Estimates for ideal, clean interfaces

ML-estimated r2SCAN+rVV10 gives cubic tantalum nitride (100) with a Ti2GaC(0001) overlayer an interface separation energy of 3.8 J/m^2.

ML-estimated r2SCAN+rVV10 gives barium sulfide (100) with a potassium tetrachloropalladate(II) (001) overlayer an interface separation energy of 0.3 J/m^2.

ML-estimated r2SCAN+rVV10 predicts that Fm-3m MgO(100) on Pnnm RuP2(101) has an interface separation energy of 0.8 J/m^2.

ML-estimated r2SCAN+rVV10 predicts that P63/mmc Mg(0001) on Pm-3m FeCo(110) has an interface separation energy of 2.6 J/m^2.

ML-estimated r2SCAN+rVV10 predicts that lanthanum ferrite (100) with a zirconium monogermanide (110) overlayer (remark: this method failed a lab check: work of separation) has an interface separation energy of 2.1 J/m^2.

ML-estimated r2SCAN+rVV10 gives lanthanum copper oxyselenide (102) with a cubic lead titanate (100) overlayer an interface separation energy of 1.5 J/m^2.

ML-estimated r2SCAN+rVV10 gives I-42d SiO2(101) on P-3m1 MgBr2(0001) an interface separation energy of 0.6 J/m^2.

ML-estimated r2SCAN+rVV10 predicts that rubidium telluride (110) with a barium bismuthate (111) overlayer has an interface separation energy of 0.9 J/m^2.

ML-estimated r2SCAN+rVV10 predicts that strontium nitride iodide (10-14) with a KPrTe2(0001) overlayer has an interface separation energy of 0.4 J/m^2.

ML-estimated r2SCAN+rVV10 predicts that Fd-3m MgCu2(111) on R-3m RbNdSe2(10-14) (remark: this method failed a lab check: work of separation) has an interface separation energy of 1 J/m^2.

ML-estimated r2SCAN+rVV10 gives Si3Ge(110) [diamond structure (100)] with a molybdenum(111) overlayer (remark: this method failed a lab check: work of separation) an interface separation energy of 4.1 J/m^2.

ML-estimated r2SCAN+rVV10 predicts that Pm-3m LaPd3(111) on Cmcm CaSO4(001) (remark: this method failed a lab check: work of separation) has an interface separation energy of 0.5 J/m^2.

ML-estimated r2SCAN+rVV10 gives Al2Ge2O7(110) with a PdCoO2(0001) overlayer (remark: this method failed a lab check: work of separation) an interface separation energy of 1.8 J/m^2.

ML-estimated r2SCAN+rVV10 predicts that lead sulfide (100) with a Sr2In2O5(100) overlayer has an interface separation energy of 1.1 J/m^2.

ML-estimated r2SCAN+rVV10 predicts that aluminum titanate (011) with a titanium disilicide (010) (Cmcm) overlayer (remark: this method failed a lab check: work of separation) has an interface separation energy of 1.4 J/m^2.

ML-estimated r2SCAN+rVV10 gives RbO(001) with a LaRh(001) overlayer (remark: this method failed a lab check: work of separation) an interface separation energy of 0.3 J/m^2.

ML-estimated r2SCAN+rVV10 gives magnesium stannide (111) with a Zr5Si3(0001) overlayer (remark: this method failed a lab check: work of separation) an interface separation energy of 2.5 J/m^2.

ML-estimated r2SCAN+rVV10 gives a film of yttrium(0001) on calcium tungstate (001) (remark: this method failed a lab check: a work of adhesion's change between two substrates) a work of interfacial separation per unit area of 1.7 J/m^2.

ML-estimated r2SCAN+rVV10 gives yttrium platinum antimonide (110) with a TbHg(111) overlayer (remark: this method failed a lab check: work of separation) an interface separation energy of 2.1 J/m^2.

ML-estimated r2SCAN+rVV10 gives a film of cerium(001) on tungsten dioxide (100) (remark: this method has passed no lab check, and failed one on pairs that react) a work of interfacial separation per unit area of 2.7 J/m^2.

ML-estimated r2SCAN+rVV10 gives gold(110) with a Mo3Al2C(100) overlayer an interface separation energy of 3.1 J/m^2.

ML-estimated r2SCAN+rVV10 predicts that a film of platinum(111) on Ti-terminated Ti2GaC(0001) (remark: this method has passed no lab check, and failed one on pairs that react) has a work of interfacial separation per unit area of 6.1 J/m^2.

ML-estimated r2SCAN+rVV10 gives a film of potassium(110) on lithium fluoride (001) (remark: this method failed a lab check: a work of adhesion's change between two substrates) a work of interfacial separation per unit area of 0.2 J/m^2.

ML-estimated r2SCAN+rVV10 predicts that P63/mmc Cr2AlC(10-10) on Ibam SiSe2(010) (remark: this method failed a lab check: work of separation) has an interface separation energy of 0.8 J/m^2.